ordered W$_{0.75}$Mo$_{0.25}$C in Fmm2, no. 42 by ML-r2SCAN -> shear modulus μ 249 GPa
Ca15 Se11 Te4 in P2$_{1}$, no. 4, (201) facet by ML-r2SCAN -> γ$_{surf}$ 0.5 J/m^2
Al1 O5 Si1 Y1 in Pbam, no. 55 by ML-r2SCAN -> low-frequency dielectric constant 11
amorphous Zr39Ta36La25 oxide by ML-r2SCAN+rVV10 (remark: a learned potential made the glass) -> E$_{form}$ -3.5 eV per atom
Ba2 Ga1 In1 O5 in Imma, no. 74, Sr substituting for Ba by ML-r2SCAN with HSE06 band edges (remark: further charges may be stable) -> charge-state transition level (+/0) referenced to the VBM 0.1 eV
Chevrel phase CdMo$_{6}$S$_{8}$, neutral Cd vacancy defect, μ_Cd at the Cd-rich limit by ML-r2SCAN+rVV10 -> energy of formation 1.4 eV
Ga1 Li3 Mg2 O6 in C2/m, no. 12 by ML-r2SCAN -> predicted electronic band gap 2.7 eV
H4 Li4 Rh1 in Cmce, no. 64, (101) facet by ML-r2SCAN -> WF 2.5 eV
Li1 N64 V63 in Fm-3m, no. 225 by ML-r2SCAN -> shear modulus μ 194 GPa
amorphous Si71Zr29 oxide by ML-r2SCAN (remark: a learned potential made the glass) -> predicted band gap (tail states included) 4.4 eV
Ca2 O4 Sn1 in Pbam, no. 55, v$_\text{Ca}$ migration, ion charge: 2, path: the easiest by ML-r2SCAN on a learned potential's paths -> migration barrier 0.7 eV
Po1 S2 in R-3m, no. 166 by ML-r2SCAN+rVV10 -> effective mass of holes 0.9 m_e
Ag1 Au1 Se1 Te1 in I2$_{1}$2$_{1}$2$_{1}$, no. 24, (001) facet, from the bulk band edges by ML-HSE06 -> E$_{vac}$ − E$_{VBM}$ 5.4 eV
FeGe/c-BN(001) interface by ML-r2SCAN -> energy per unit interface area 4.4 J/m^2
amorphous Ge94Co6 oxide by ML-r2SCAN (remark: a learned potential made the glass) -> E$_{form}$ -2.1 eV per atom
Co(0001) on LaAlO3(10−14) (rhombohedral perovskite structure) by ML-r2SCAN+rVV10 (remark: this method failed a lab check) -> separation work 1.4 J/m^2
Mn1 Pt1 in I4$_{1}$/amd, no. 141, (100) facet by ML-r2SCAN -> WF 4.5 eV
S3 Sn2 in C2/m, no. 12 by ML-r2SCAN and r2SCAN+rVV10 -> low-frequency dielectric constant 23
amorphous Ga10Si10S60Se20 by an ML model of a learned potential -> ρ$_{mass}$ 2.6 g/cm3
Ni1 Sn1 Zn1 in F-43m, no. 216, Sn_Zn + Zn_Sn antisite pair, charge: 0 by ML-r2SCAN -> E$_{f}$ (close antisite pair) 0.6 eV
Nb2 O12 P3 in Pbcn, no. 60 by ML-HSE06 -> predicted electronic band gap 0.1 eV
ordered In$_{0.75}$Ga$_{0.25}$Te in R-3, no. 148 by ML-r2SCAN -> optical dielectric constant calculated with r2SCAN 10
Co2NbGa in Fm-3m, (111) surface by ML-r2SCAN -> WF 4.8 eV
ErPt$_{2}$/AlGaN$_{2}$(000-1) interface by ML-r2SCAN -> energy per unit interface area 1.3 J/m^2